Machine-learning estimates, not calculations

ML-estimated HSE predicts that the As–Si complex (As<sub>O</sub>–Si<sub>Al</sub>) in theta-Al<sub>2</sub>O<sub>3</sub> (remark: shallow levels aren't counted) has a transition level ε(0/+1) measured down from the CBM of 4.18 eV.
ML-predicted HSE predicts that Na on Ga's site next to Zr on In's site in CuAu-I ordered InGaAs2 (space group P-4m2) (an ordered alloy) (remark: shallow levels aren't counted) has a transition level ε(-1/0) measured down from the CBM of 0.63 eV.
ML-HSE predicts that the C–Hf complex (C<sub>La</sub>–Hf<sub>La</sub>) in hexagonal La<sub>2</sub>O<sub>3</sub> (remark: shallow levels aren't counted) has a transition level ε(-4/-3) measured down from the CBM of 1.04 eV.
ML-HSE predicts that the Cd–F complex (Cd<sub>Si</sub>–F<sub>i</sub>) in quartz (SiO<sub>2</sub>) (space group P3<sub>2</sub>21) (remark: shallow levels aren't counted) has a transition level ε(-3/-2) measured down from the CBM of 3.57 eV.